Output of a DFT surrogate for real and hypothetical materials:

We ran ML-HSE06 with spin–orbit coupling on the Ge1−xSnx (x = 0.03125)/AlxGa1−xAs (x = 0.875) interface on a (001) Si0.75Ge0.25 substrate (remark: this method failed a lab check) and found that its band offset CBM(Al0.875Ga0.125As) − CBM(Ge0.96875Sn0.03125) is -0.12 eV.

When the CdSe/Hg0.5Zn0.25Mg0.25Te interface on a (110) InSb substrate is calculated with ML-HSE06 with spin–orbit coupling (remark: this method failed a lab check), the band offset CBM(Hg0.5Zn0.25Mg0.25Te) − CBM(CdSe) is 0.49 eV.

We ran ML-HSE06 with spin–orbit coupling on the InP/In0.375Al0.625As0.8125P0.1875 interface on a (001) InP substrate (remark: this method failed a lab check) and found that its band offset CBM(In0.375Al0.625As0.8125P0.1875) − CBM(InP) is 0.48 eV.

When the InxAl1−xAs (x = 0.4375)/In0.6875Ga0.3125As0.375P0.625 interface on a (001) CdS substrate is calculated with ML-HSE06 with spin–orbit coupling (remark: this method failed a lab check), the band offset CBM(In0.6875Ga0.3125As0.375P0.625) − CBM(In0.4375Al0.5625As) is -0.41 eV.

When the InxGa1−xAs (x = 0.6875)/InAs interface on a (001) InAs0.75Sb0.25 substrate is calculated with ML-HSE06 with spin–orbit coupling (remark: this method failed a lab check), the band offset CBM(InAs) − CBM(In0.6875Ga0.3125As) is 0.02 eV.

When the ZnxCd1−xTe (x = 0.0625)/HgxMg1−xTe (x = 0.5625) interface on a (001) Zn0.1875Cd0.8125Te substrate is calculated with ML-HSE06 with spin–orbit coupling (remark: this method failed a lab check), the band offset CBM(Hg0.5625Mg0.4375Te) − CBM(Zn0.0625Cd0.9375Te) is -0.31 eV.

We ran ML-HSE06 with spin–orbit coupling on Si0.65625Ge0.28125Sn0.0625/Si0.5625Ge0.4375 on Si0.75Ge0.25(001) (remark: this method failed a lab check) and found that its band offset CBM(Si0.5625Ge0.4375) − CBM(Si0.65625Ge0.28125Sn0.0625) is 0.07 eV.

We ran ML-HSE06 with spin–orbit coupling on the AlxGa1−xSb (x = 0.125)/In0.0625Al0.6875Ga0.25Sb interface on a (001) In0.25Ga0.75As substrate (remark: this method failed a lab check) and found that its band offset CBM(In0.0625Al0.6875Ga0.25Sb) − CBM(Al0.125Ga0.875Sb) is -0.15 eV.

When In0.1875Al0.8125As0.1875Sb0.8125/In0.0625Ga0.9375As0.0625Sb0.9375 on InAs0.4375Sb0.5625(001) is calculated with ML-HSE06 with spin–orbit coupling (remark: this method failed a lab check), the band offset CBM(In0.0625Ga0.9375As0.0625Sb0.9375) − CBM(In0.1875Al0.8125As0.1875Sb0.8125) is -0.70 eV.

When the Hg0.5Zn0.125Mg0.375S0.375Se0.5Te0.125/In0.125Al0.3125Ga0.5625As0.5625Sb0.4375 interface on a (001) InP substrate is calculated with ML-HSE06 with spin–orbit coupling (remark: this method failed a lab check), the band offset CBM(In0.125Al0.3125Ga0.5625As0.5625Sb0.4375) − CBM(Hg0.5Zn0.125Mg0.375S0.375Se0.5Te0.125) is 0.79 eV.

When the InxGa1−xAs (x = 0.6875)/Al0.375Ga0.625As0.5625Sb0.4375 interface on a (001) In0.05Ga0.95As substrate is calculated with ML-HSE06 with spin–orbit coupling (remark: this method failed a lab check), the band offset CBM(Al0.375Ga0.625As0.5625Sb0.4375) − CBM(In0.6875Ga0.3125As) is 0.89 eV.

When the GaP/AlxGa1−xAs (x = 0.6875) interface on a (001) GaAs substrate is calculated with ML-HSE06 with spin–orbit coupling (remark: this method failed a lab check), the band offset CBM(Al0.6875Ga0.3125As) − CBM(GaP) is 0.24 eV.

We ran ML-HSE06 with spin–orbit coupling on the AlxGa1−xAs (x = 0.0625)/Al0.5Ga0.5As0.6875Sb0.3125 interface on a (001) GaAs substrate (remark: this method failed a lab check) and found that its band offset CBM(Al0.5Ga0.5As0.6875Sb0.3125) − CBM(Al0.0625Ga0.9375As) is 0.26 eV.

When the GaAs/In0.125Al0.3125Ga0.5625As interface on a (001) In0.25Ga0.75As substrate is calculated with ML-HSE06 with spin–orbit coupling (remark: this method failed a lab check), the band offset CBM(In0.125Al0.3125Ga0.5625As) − CBM(GaAs) is 0.19 eV.

We ran ML-HSE06 with spin–orbit coupling on In0.8125Al0.1875As/In0.1875Al0.8125Sb on InAs0.5P0.5(001) (remark: this method failed a lab check) and found that its band offset CBM(In0.1875Al0.8125Sb) − CBM(In0.8125Al0.1875As) is 0.93 eV.

When the AlN/In0.125Al0.125Ga0.75N interface on a (0001) GaN substrate is calculated with ML-HSE06 with spin–orbit coupling (remark: this method failed a lab check), the band offset CBM(In0.125Al0.125Ga0.75N) − CBM(AlN) is -1.57 eV.

When Sn/Al0.875Ga0.125As0.9375Sb0.0625 on GaAs(001) is calculated with ML-HSE06 with spin–orbit coupling (remark: this method failed a lab check), the band offset CBM(Al0.875Ga0.125As0.9375Sb0.0625) − CBM(Sn) is 0.10 eV.

We ran ML-HSE06 with spin–orbit coupling on the ZnxMg1−xSe (x = 0.875)/GaSb interface on a (110) GaSb substrate (remark: this method failed a lab check) and found that its band offset CBM(GaSb) − CBM(Zn0.875Mg0.125Se) is 0.53 eV.

We ran ML-HSE06 with spin–orbit coupling on the GaAs/GaAs1−xPx (x = 0.125) interface on a (110) Sn substrate (remark: this method failed a lab check) and found that its band offset CBM(GaAs0.875P0.125) − CBM(GaAs) is 0.05 eV.

When the In0.5625Ga0.4375As0.875Sb0.125/HgxCd1−xS (x = 0.125) interface on a (110) In0.553Ga0.447As substrate is calculated with ML-HSE06 with spin–orbit coupling (remark: this method failed a lab check), the band offset CBM(Hg0.125Cd0.875S) − CBM(In0.5625Ga0.4375As0.875Sb0.125) is -0.07 eV.

When In0.375Ga0.625Sb/Al0.75Ga0.25Sb on InAs0.5P0.5(001) is calculated with ML-HSE06 with spin–orbit coupling (remark: this method failed a lab check), the band offset CBM(Al0.75Ga0.25Sb) − CBM(In0.375Ga0.625Sb) is 0.33 eV.

We ran ML-HSE06 with spin–orbit coupling on InP/In0.1875Ga0.8125As0.4375P0.5625 on AlSb(001) (remark: this method failed a lab check) and found that its band offset CBM(In0.1875Ga0.8125As0.4375P0.5625) − CBM(InP) is -0.12 eV.

When the InxGa1−xSb (x = 0.4375)/InAs interface on a (001) In0.25Al0.75Sb substrate is calculated with ML-HSE06 with spin–orbit coupling (remark: this method failed a lab check), the band offset CBM(InAs) − CBM(In0.4375Ga0.5625Sb) is -0.71 eV.

We ran ML-HSE06 with spin–orbit coupling on the InxGa1−xP (x = 0.625)/InxAl1−xAs (x = 0.25) interface on a (001) InP substrate (remark: this method failed a lab check) and found that its band offset CBM(In0.25Al0.75As) − CBM(In0.625Ga0.375P) is 0.42 eV.